Surrogate-model predictions

Compound; Method; Remark; Work of separation [J/m²]
In6WO12(0001) [R-3]/WS2(0001) [P63/mmc]; surrogate r²SCAN+rVV10; -; 0.35
ThRh3(100) [Pm-3m]/MnPd(101) [P4/mmm]; surrogate r²SCAN+rVV10; -; 4.07
Pm-3m HfRu(111) on Pnma NiGe(101); surrogate r²SCAN+rVV10; -; 4.1
InS(010) [Pnnm]/Cu2HgSiS4(010) [Pmn21]; surrogate r²SCAN+rVV10; -; 0.38
Pt2Te3(0001) [R-3m]/IrGe(101) [Pnma]; surrogate r²SCAN+rVV10; -; 1.11
WN(0001) [P-6m2]/InSe(0001) [R3m]; surrogate r²SCAN+rVV10; this method failed a lab check: work of separation; 1.39
P6/mmm SrAg5(10-10) on I4/mmm CaO2(001); surrogate r²SCAN+rVV10; this method failed a lab check: work of separation; 2.78
YSi2(10-11) [P6/mmm]/Pt2Ge3(100) [Pnma]; surrogate r²SCAN+rVV10; -; 2.31
NaLuS2(10-14) [R-3m]/Cu3NbS4(100) [P-43m]; surrogate r²SCAN+rVV10; -; 0.93
AlInN2(100) [Pmc21] [wurtzite (11-20)]/CaF2(110) [Fm-3m]; surrogate r²SCAN+rVV10; -; 1.23
TaNi3(001) [Pmmn]/Ba2Nb5O9(001) [P4/mmm]; surrogate r²SCAN+rVV10; -; 2.01
PtIn2(111) [Fm-3m]/Mo3Si(111) [Pm-3n]; surrogate r²SCAN+rVV10; -; 2.63
P63/mcm Zr5Si3(10-10) on P6422 TaSi2(10-10); surrogate r²SCAN+rVV10; -; 4.12
R-3m Bi4Se3(0001) on P-6m2 WC(10-11); surrogate r²SCAN+rVV10; -; 2.06
YSi(001) [Cmcm]/TiGe2(010) [Fddd]; surrogate r²SCAN+rVV10; -; 1.77
PtAl(110) [P213]/Mo(100) [Im-3m]; surrogate r²SCAN+rVV10; -; 4.1
VH2(111) [Fm-3m]/PtTe(0001) [R-3m]; surrogate r²SCAN+rVV10; -; 0.9
Fm-3m Pt(100) on Cmcm Fe3Al2Si4(021); surrogate r²SCAN+rVV10; -; 4.98
DyH2(111) [Fm-3m]/Rb2PtCl6(111) [Fm-3m]; surrogate r²SCAN+rVV10; this method failed a lab check: work of separation; 1.26
Na2S(111) [Fm-3m]/BaMg2As2(0001) [P-3m1]; surrogate r²SCAN+rVV10; -; 0.98
Pnma IrSi(101) on P-62m Pd2Si(10-10); surrogate r²SCAN+rVV10; -; 3.26
BaH2(001) [Pnma]/Ag2BaSnS4(010) [I222]; surrogate r²SCAN+rVV10; -; 0.58
InGaO3(0001) [P63/mmc]/SrZrO3(001) [Pnma]; surrogate r²SCAN+rVV10; -; 1.8
P-6m2 MoC(10-10) on Fm-3m CeO2(111); surrogate r²SCAN+rVV10; this method failed a lab check: work of separation; 1.48
RuO2(110) [P42/mnm]/Mo2C(111) [Pbcn]; surrogate r²SCAN+rVV10; -; 3.87
Pnnm FeSe2(010) on Pbcn Rh2S3(001); surrogate r²SCAN+rVV10; -; 1.36
Mg(10-10) [P63/mmc]/Ti2GaC(10-10) [P63/mmc]; surrogate r²SCAN+rVV10; -; 1.65
Pnna SnWO4(010) on P-3m1 Ba3MgNb2O9(0001); surrogate r²SCAN+rVV10; -; 1.11
NdBO3(101) [Pnma]/Cs2PtCl6(100) [Fm-3m]; surrogate r²SCAN+rVV10; -; 0.32
Pb(001) on BaO-ended BaZrO3(001) (cubic perovskite structure); surrogate r²SCAN+rVV10; this method failed a lab check: a work of adhesion's change between two substrates; 0.49
Cmcm LaRh(010) on F-43m AlP(110); surrogate r²SCAN+rVV10; this method failed a lab check: work of separation; 1.3
Pd4S(100) [P-421c]/CaTiO3(001) [Pnma]; surrogate r²SCAN+rVV10; this method failed a lab check: work of separation; 1.19